Crystal  Space group  Case  Method  Remark  Result
monolayer SnS2 on Nb(110)  -  -  ML-r²SCAN+rVV10 with HSE06 band edges  this method failed a lab check  n-SBH 1.06 eV
AlGeTe  R-3m  Te vacancy  ML-r²SCAN+rVV10 with HSE06 band edges  further charges may be stable  (0/−) CTL above the VBM 0.64 eV
Cs4LiPb2BiO6  P21  temperature: 300  ML-r2SCAN  -  isotope-pure κ$_{ph}$ at T = 300 K, averaged over directions (BTE, r2SCAN) 0.57 W m-1 K-1
amorphous Sb41Ge21S38  -  -  ML-r²SCAN+rVV10  a learned potential made the glass  mass density (ρ) 4.61 g/cm³
Sn (110)/Ta$_2$GaC (0001) stack  -  -  ML-r²SCAN+rVV10  this method failed a lab check  work of separation W$_{sep}$ 3.25 J m-2
Hf5InCo5Te4S8  Fmm2  -  ML-r2SCAN  -  predicted electronic band gap 0.00 eV
nickel monosilicide (NiSi)  Pm$\bar{3}$m, no. 221  -  ML-r2SCAN  without LO-TO splitting  highest phonon wavenumber at q = 0 (without LO–TO splitting) 263 cm-1
Fm-3m Ba2MgWO6(111) on Fm-3m PbS(100)  -  -  ML-r²SCAN+rVV10 with HSE06 band edges  -  hole barrier from the film into the substrate -2.32 eV